crystal, symmetry, method, electron effective mass m* [m0]
SnK2S4, "C2/m, no. 12", ML-r2SCAN+rVV10, 0.83
YSrCsCl6, "Cc, no. 9", ML-r2SCAN+rVV10, 5.7
In2Sr2TeS3, "P-1, no. 2", ML-r²SCAN, 0.38
Ga7Ba3SI13, "P-3m1, no. 164", ML-r2SCAN+rVV10, 0.57